Neural-network predictions for materials that may not exist

- Ca2Ni5B4 (Fmmm): ML-r2SCAN mean linear thermal expansion at 300 K 9.9 ppm/K
- Pt2Ga3 on an AlN (10-10) substrate: ML-r2SCAN interface energy 1.86 J/m²
- Ge/In0.0625Al0.9375As0.75P0.25 on Si0.375Ge0.625(001): ML-HSE06 + SOC (remark: this method failed a lab check) hole barrier from the first layer into the second 1.27 eV
- bilayer of LiReS2F4: ML-r2SCAN+rVV10 (remark: this method failed a lab check) work of separation 0.264 J/m²
- α-Al, dilute B solute: ML-r2SCAN heat of solution from its element 0.82 eV
- amorphous Ge81Al11Ta8 oxynitride with 38% N: an ML model of a learned potential density 4.26 g/cm³
- SrCaP2 (P-62m), C on P's site: ML-r2SCAN+rVV10 with HSE06 band edges (remark: further charges may be stable) transition level above valence band (0/-1) 0.98 eV
- Zr3BN5 (Pnma, orthorhombic): ML-r2SCAN mean electron mass 0.84 m_e
- (110)-oriented Ir2BeIn surface (Fm-3m, cubic): an ML model of the study of adsorption in HSE06+D4 (starting from r2SCAN's structures) adsorption energy of CO by HSE06+D4 -2.77 eV
- kappa-Al2O3, magnesium incorporated on the aluminum sublattice: ML-DD-RSH-CAM (remark: further charges may be stable) transition level above valence band (0/-1) 2.55 eV
- amorphous S36Se33Si26Ga5: ML-r2SCAN+D3 (remark: a learned potential made the glass) formation energy -0.47 eV/atom
- (0001)-oriented Ag7Au3Al surface (P3m1, trigonal): ML-r2SCAN surface energy 0.85 J/m2
- face-centered cubic Au, dilute Ca solute: ML-r2SCAN heat of solution from its element -2.10 eV
- (100)-oriented TlNbOCl4 surface (C2, monoclinic): an ML model of the study of adsorption in HSE06+D4 (starting from r2SCAN's structures) adsorption energy of H by HSE06+D4 0.29 eV
- SrCd12Hg3S16 (I-42m, tetragonal): ML-HSE06 predicted band gap 1.83 eV
- Hf-terminated HfB2 (0001) (aluminium diboride structure) covered by Ru (0001): ML-r2SCAN+rVV10 (remark: this method failed a lab check) work of separation 5.71 J/m²
- (011)-oriented YMgCo2Ir2 surface (Imm2, orthorhombic): ML-RPBE adsorption energy of NH2 by RPBE -0.76 eV
- Ba3Ti3O8 (P-1, triclinic): ML-r2SCAN+U bulk modulus 128 GPa
- ThTi2O6 (P1): ML-r2SCAN mean electron mass 5.6 m_e
- FeCo3Cu14Pt15 (P-3m1, trigonal): ML-r2SCAN+rVV10 bulk modulus 225 GPa
- Mg2FeAsO6 (R3, rhombohedral), at 300 K: ML-r2SCAN+U isotopically pure lattice thermal conductivity 12.1 W/(m K)
- amorphous C29B20Si36N15 at 2.854 g/cm³: ML-r2SCAN (remark: a learned potential made the glass) static dielectric constant 12.8
- Mn4PbAs2 (R-3m): ML-r2SCAN bulk modulus 53 GPa
- KNb13O33 (C2/m, monoclinic): ML-r2SCAN static permittivity 30.8
- bilayer of BiSeO4(OH): ML-r2SCAN+rVV10 (remark: this method failed a lab check) work of separation 0.369 J/m²
- BeTe (110) [F-43m]/BaMg2As2 (0001) [P-3m1] heterostructure, lattice match 2: ML-r2SCAN+rVV10 with HSE06 band edges valence offset (film less substrate) -0.60 eV
- Ba3NpZr2O9 (P-3m1, trigonal): ML-r2SCAN bulk modulus 148 GPa
- (210)-oriented Sn3As3P2 surface (F-43m, cubic): ML-RPBE adsorption energy of COOH by RPBE -0.36 eV
- YAcCl6 (P-4n2, tetragonal): ML-r2SCAN bulk modulus 36.8 GPa
- BePd on Si(001), with segregated Ba: ML-r2SCAN with HSE06 band edges (remark: this method failed a lab check) electron barrier 0.42 eV
- NiPO3 (P-31m): ML-r2SCAN+U, with HSE06's ε∞ static permittivity 6.8
- (111)-oriented Co2CuSb surface (Fm-3m, cubic): ML-r2SCAN adsorption energy of Cl by r2SCAN -1.47 eV